hafnium palladium hydride HfPdH₃ in R-3c, (10-14) facet; ML-RPBE; adsorption energy of HCOO by RPBE -2.04 eV